Estimated by a model fitted to DFT

{"formula": "L12 HfIr3 (111) grown on cubic AcH2 (111)", "xc": "ML-predicted r2SCAN+rVV10", "separation work [J m⁻²]": 2.75}
{"formula": "fcc Cu (110) grown on half-Heusler NbFeSb (110)", "xc": "ML-predicted r2SCAN+rVV10", "remark": "this method failed a lab check: work of separation", "separation work [J m⁻²]": 3.09}
{"formula": "interface between CuPd (110) and Sn-terminated orthorhombic perovskite-type SrSnO3 (010)", "xc": "ML-predicted r2SCAN+rVV10", "remark": "this method failed a lab check: a work of adhesion's change between two substrates", "ideal work of separation (W_sep) [J m⁻²]": 1.76}
{"formula": "F-43m VFeSb(110) on P-43n Ag3PO4(110)", "xc": "ML-predicted r2SCAN+rVV10", "separation work [J m⁻²]": 2.01}
{"formula": "D03 Fe3Al (110) grown on cubic Cu3TaSe4 (110)", "xc": "ML-predicted r2SCAN+rVV10", "remark": "this method failed a lab check: work of separation", "separation work [J m⁻²]": 1.43}
{"formula": "rhombohedral KNdTe2 (0001) grown on hexagonal GaS (0001)", "xc": "ML-predicted r2SCAN+rVV10", "separation work [J m⁻²]": 0.23}
{"formula": "hexagonal TaS2 (0001) grown on hexagonal LiPd (0001)", "xc": "ML-predicted r2SCAN+rVV10", "separation work [J m⁻²]": 2.81}
{"formula": "interface between CuZn (110) and O-terminated delafossite-type PdCoO2 (0001)", "xc": "ML-predicted r2SCAN+rVV10", "remark": "this method has passed no lab check, and failed one on pairs that react", "ideal work of separation (W_sep) [J m⁻²]": 3}
{"formula": "Im-3m Ta(111) on P63/mmc InSe(0001)", "xc": "ML-predicted r2SCAN+rVV10", "remark": "this method failed a lab check: work of separation", "separation work [J m⁻²]": 2.55}
{"formula": "cubic TaIr3 (110) grown on β′-NbRu (110)", "xc": "ML-predicted r2SCAN+rVV10", "separation work [J m⁻²]": 5.44}
{"formula": "Pnnm CrB4(001) on Fd-3m LiGa(110)", "xc": "ML-predicted r2SCAN+rVV10", "separation work [J m⁻²]": 2.26}
{"formula": "rock-salt NaI (110) grown on β-BeO2H2 (001)", "xc": "ML-predicted r2SCAN+rVV10", "separation work [J m⁻²]": 0.37}
{"formula": "cubic LaPd3 (100) grown on cubic Li2AgSb (100)", "xc": "ML-predicted r2SCAN+rVV10", "remark": "this method failed a lab check: work of separation", "separation work [J m⁻²]": 2.2}
{"formula": "fcc Co (110) grown on orthorhombic Fe3Al2Si4 (010)", "xc": "ML-predicted r2SCAN+rVV10", "separation work [J m⁻²]": 4.37}
{"formula": "Im-3m Mo(110) on Pnnm RuP2(001)", "xc": "ML-predicted r2SCAN+rVV10", "remark": "this method failed a lab check: work of separation", "separation work [J m⁻²]": 3.99}
{"formula": "cubic LaPt2 (110) grown on orthorhombic Bi2GeO5 (100)", "xc": "ML-predicted r2SCAN+rVV10", "remark": "this method failed a lab check: work of separation", "separation work [J m⁻²]": 2.28}
{"formula": "I4/mmm TiGa3(101) on P63/mmc Tm(0001)", "xc": "ML-predicted r2SCAN+rVV10", "separation work [J m⁻²]": 3.1}
{"formula": "monoclinic MgWO4 (110) grown on orthorhombic Rb2PtS2 (001)", "xc": "ML-predicted r2SCAN+rVV10", "separation work [J m⁻²]": 0.59}
{"formula": "P4/mmm CoPt(100) on Fm-3m HoS(100)", "xc": "ML-predicted r2SCAN+rVV10", "separation work [J m⁻²]": 2.72}
{"formula": "P-4m2 Ga2AsP(001) [zincblende (100)] on F-43m GaAs(100)", "xc": "ML-predicted r2SCAN+rVV10", "separation work [J m⁻²]": 2.77}
{"formula": "hexagonal Sr (10-10) grown on CsCl-type TmTl (100)", "xc": "ML-predicted r2SCAN+rVV10", "separation work [J m⁻²]": 1.74}
{"formula": "cubic LiBr (110) grown on tetragonal MgF2 (110)", "xc": "ML-predicted r2SCAN+rVV10", "separation work [J m⁻²]": 0.48}
{"formula": "hexagonal AlN (10-10) grown on CaFe2O4-type SrIn2O4 (100)", "xc": "ML-predicted r2SCAN+rVV10", "separation work [J m⁻²]": 2.11}
{"formula": "Imm2 Cu2GeTe3(010) on F-43m GaSb(100)", "xc": "ML-predicted r2SCAN+rVV10", "remark": "this method failed a lab check: work of separation", "separation work [J m⁻²]": 0.97}